{"compound": "RhIrZnAl", "space_group": "F-43m", "method": "ML-r2SCAN meta-GGA", "universal anisotropy index": 0.08}
{"compound": "SbP3O9", "space_group": "P-1", "method": "ML-r2SCAN meta-GGA", "universal anisotropy index": 2.3}